Source of all values: a machine-learned model estimating the named method's output, not calculations or measurements. Some random noise has been added.

Next is the CoSi2 (fluorite type)/Ge(111) heterointerface hosting S at an interstitial site (remark: an idealized interface), where surrogate r2SCAN puts the interface segregation energy (referenced to the dopant inside the semiconductor, negative if the best interface site attracts it) at about -1.3 eV.
We consider Pd(111) bonded to OsO2(110) (rutile structure) with F at 6.6 atoms per nm² in between (remark: this method has passed no lab check, and failed one on pairs that react), for which the surrogate r2SCAN+rVV10 work of separation (relaxed, with the impurity staying on whichever surface gives the lower energy) is 1.23 J/m².
The surrogate HSE06 prediction for the binding energy of Cu substituting for Ge next to one B atom in place of a host Ge atom in Ge (remark: all defects neutral) is about 0.0 eV.
The surrogate HSE06 functional places the defect binding energy (pair and separate parts all uncharged, positive means bound) for interstitial B paired with an interstitial Au atom at nearest-neighbour distance in wurtzite ZnO at 1.2 eV.
For the 1NN complex of substitutional P on the Ge site with Be on the Si sublattice in SiGe, ordered as zinc blende (the real alloy is random), we find the surrogate HSE06 neutral-pair binding energy to be 1.7 eV.
If you need the relaxed work of separation (impurity left on the energetically preferred surface) for the Sn(100)/rock salt-type NbC(001) interface after the addition of B impurities at 3.6e14 cm⁻² (remark: this method has passed no lab check, and failed one on pairs that react), surrogate r2SCAN+rVV10 gives 1.48 J/m².
For reference, the surrogate HSE06 trapping energy (energy released when the neutral cluster binds one more neutral interstitial) for the complex formed when vanadium at an interstitial site joins a vacancy decorated with four N on adjacent substitutional sites in Ge is 2.55 eV.
For the relaxed work of adhesion of the In(101)/TiSi(001) (FeB structure) boundary decorated with an amount of C equivalent to 1.25 ML (remark: this method has passed no lab check, and failed one on pairs that react), surrogate r2SCAN+rVV10 yields about 0.8 J/m².
When an interstitial F atom trapped by a complex of one vacancy and one N on adjoining lattice sites in silicon is treated with surrogate HSE06, the trapping energy (energy released when the neutral cluster binds one more neutral interstitial) is about 3.2 eV.
For a system consisting of an extra O atom between lattice sites at the junction of Hf5Ge3 and Si(111) (remark: an idealized interface), the surrogate r2SCAN best-site segregation energy is -1.6 eV.
Result for the LaGe/Si(001) interface with one S atom in an interstitial position (remark: an idealized interface), surrogate r2SCAN level, bulk-to-interface segregation energy: -4.14 eV.
Surrogate r2SCAN | a substitutional Sn atom at the interface between ScB12 and Si(001) (remark: an idealized interface) | segregation energy (energy change on moving the dopant from inside the semiconductor to its most stable interface site) | -1.09 eV
Surrogate r2SCAN+rVV10 film-substrate work of separation (including relaxation, with the impurity remaining on the surface where it is more stable) for an overlayer of Cu(111) on Ta-ended tungsten carbide-type TaN(0001) with 9.6e14 atoms/cm² of O at the buried interface (remark: this method has passed no lab check, and failed one on pairs that react): about 1.2 J/m².
